BaO6SrV2 (P63/mmc, No. 194) by ML-r²SCAN -> shear modulus G 75 GPa
BeLa3S7Sc (P63, No. 173) by ML-r²SCAN+rVV10 -> shear modulus G 33.2 GPa
LaMgPtZn (Cmc21, No. 36) by ML-r²SCAN -> shear modulus G 27.9 GPa
LaMgNi2P2 (P-3m1) by ML-r²SCAN -> shear modulus G 58 GPa
Ag2B32BaCu4W30 (Cmmm, No. 65) by ML-r²SCAN -> shear modulus G 133 GPa
O9Sn3TiTl2 (I212121, No. 24) by ML-r²SCAN -> shear modulus G 67 GPa
La2O7Pt2 (Cmc21, No. 36) by ML-r²SCAN -> shear modulus G 62 GPa
AsCaRh (P213, No. 198) by ML-r²SCAN+rVV10 -> shear modulus G 17.4 GPa
CCl8Zr3 (Fmmm, No. 69) by ML-r²SCAN+rVV10 -> shear modulus G 12.2 GPa
In6CS5 (C2/m) by ML-r²SCAN -> shear modulus G 30.3 GPa
As6Bi17GdS18 (P1, No. 1) by ML-r²SCAN+rVV10 -> shear modulus G 18.6 GPa
Cu2HgO4Rb4 (Pmna, No. 53) by ML-r²SCAN+U+rVV10 -> shear modulus G 10.2 GPa
CsLaO4Si (P212121, No. 19) by ML-GGA-PBEsol -> shear modulus G 30.8 GPa
LaIrP (P63/mmc) by ML-r²SCAN -> shear modulus G 40.9 GPa
GaRuSn4 (Cmmm, No. 65) by ML-r²SCAN -> shear modulus G 30.9 GPa
Ag6Fe2NiTi12 (R-3m, No. 166) by ML-r²SCAN -> shear modulus G 46.1 GPa